Machine-learning estimates for real and hypothetical materials (not first-principles results).

Task: estimate the ML-HSE06 result for a (101) slab of barium strontium oxide BaSr₅O₆ (C2/m) (from the bulk band edges).
Answer: ionization energy 4.4 eV

Task: estimate the ML-HSE06 result for the BaNi₃P₂O₁₀H₂ (011̄2) surface (R3̄m) (from the bulk band edges).
Answer: ionization energy 6.6 eV

Q: What does ML-r²SCAN+rVV10 give for the Mg₃GeC₂O₉ (101̄) surface (P2₁) (from the bulk band edges)?
A: The ionization energy is 7.4 eV.

Q: What does ML-r2SCAN give for a (010) slab of PdS (palladium sulfide) (Pmna) (from the bulk band edges)?
A: The ionization energy is 6.0 eV.

Q: What does ML-HSE06 give for the Rb₂NF₅ (210) surface (Pnma) (from the bulk band edges)?
A: The ionization energy is 8.1 eV.

Q: What does ML-r2SCAN give for a (0001) slab of lithium zinc fluoride Li₂ZnF₄ (P3̄m1) (from the bulk band edges)?
A: The ionization energy is 8.3 eV.

Q: What does ML-r²SCAN+rVV10 give for the (0001) surface of Nd2SeO2 (P-3m1) (from the bulk band edges) (remark: 4f levels left out)?
A: The ionization energy is 4.9 eV.

Task: estimate the ML-HSE06 result for the Al(OH)₂Br·2H₂O (110) surface (C2/c) (from the bulk band edges).
Answer: ionization energy 8.1 eV